Task: estimate the ML-r²SCAN+rVV10 with HSE06 band edges result for monolayer SnS2 on Ti2CCl2 (remark: this method failed a lab check).
Answer: n-type Schottky barrier 0.3 eV

Task: estimate the ML-DFT-r2SCAN result for Zr5AlSb2 (Cmcm).
Answer: ω_p 2.4 eV

Q: What does ML-r²SCAN+rVV10 give for BiTaO₄(010) (Pnna) with a MgWO₄(010) (P2/c) overlayer (remark: this method failed a lab check)?
A: The ideal work of separation (W_sep) is 0.6 J/m2.

Task: estimate the ML-DFT-r2SCAN result for the (011) surface of Ge(SeO3)2 (P21/c) (from the bulk band edges).
Answer: ionization potential 8.0 eV

Q: What does an ML model of a learned potential give for Y₀.₇₄Si₀.₂₆O₁.₁₁N₀.₃₅ glass?
A: The density is 4.7 g cm⁻³.

Q: What does ML-r²SCAN+rVV10 give for the (112̄0) surface plane of ZnGa₂ON₂ (P3m1, No. 156)?
A: The ionization potential is 5.8 eV.

Q: What does ML-r²SCAN with HSE06 band edges give for substitutional Sn on the Ge site in Li₆Cd₃Si₂GeS₁₂ (Pc, No. 7) (remark: further charges may be stable)?
A: The charge-state transition level (0/1−) referenced to the VBM is 3.3 eV.

Q: What does ML-r²SCAN+D3 give for Ge₂₅Te₇₀S₅ glass (at.%) (remark: a learned potential made the glass)?
A: The estimated bandgap without tail states is 1.0 eV.

Q: What does ML-DFT-r2SCAN give for Co₃Cu₁₃ (Amm2, No. 38)?
A: The E_f is 0.1 eV per atom.

Q: What does ML-r²SCAN+rVV10 give for TiTa₂N₃ (C2/m, No. 12)?
A: The E_f is -1.5 eV per atom.

Task: estimate the ML-r²SCANh result for MgAsP (Pna2₁, No. 33).
Answer: ε_∞ 7.3

Task: estimate the ML-DFT-r2SCAN result for SrTiFe₂Al (I4̄m2, No. 119).
Answer: E_f 0.1 eV per atom

Task: estimate the ML-DFT-r2SCAN result for BiPuCd₂As₂O₂ (P4mm, No. 99).
Answer: estimated energy band gap 0.0 eV

Task: estimate the ML-DFT-r2SCAN result for S in the Al matrix (T = 550 K).
Answer: intergranular segregation free energy -1.1 eV

Q: What does ML-DFT-r2SCAN give for Ca3La4Al19CuAg4 (P-3m1)?
A: The K_0 is 73 GPa.

Task: estimate the ML-DFT-r2SCAN result for Zr in the Ta matrix (T = 400 K).
Answer: intergranular segregation free energy -0.6 eV